About these data: all values are estimated by a machine-learned model of the named method and are neither calculated nor measured. Some random noise has been added.

Evaluating the interfacial work of separation (both surfaces relaxed, impurity retained by the one that binds it more strongly) for the palladium(001)/ditungsten carbide (111) junction incorporating an amount of H equivalent to 1/2 ML (remark: not checked against measurements) with ML-estimated r2SCAN gives 2.82 J/m².
The relaxed separation work obtained with ML-estimated r2SCAN+rVV10 for the molybdenum(110)/scandium oxide (110) boundary decorated with 8.8e14 atoms/cm² of F (remark: this method failed a lab check: a work of adhesion's change between two substrates) is about 1.5 J/m².
Note that the ML-estimated HSE06 E_bind for neutral pair from neutral constituents (energy cost of separating the pair) for a complex of sulfur at an interstitial site and a phosphorus dopant on a carbon site (S(i)–P(C)) in 4H-SiC is 2.2 eV.
Checked the ML-estimated HSE06 pairing energy (neutral pair from neutral constituents, > 0 is attractive) for the Zr-Au pair (Zr_i–Au_Si) in Si-I and got 1.8 eV.
If ML-estimated r2SCAN+rVV10 is used for a layer of cerium(111) on a substrate of zirconium carbide (001) with a sheet density of 8.1e14 B atoms per cm² sandwiched between them (remark: this method has passed no lab check, and failed one on pairs that react), the resulting interfacial work of separation (both surfaces relaxed, impurity retained by the one that binds it more strongly) is about 2.68 J/m².
Here the binding energy (positive = bound) for neutral pair from neutral constituents for a nearest-neighbor In_C–Cd_C pair in cubic diamond (C) is given by ML-estimated HSE06 as 0.72 eV.
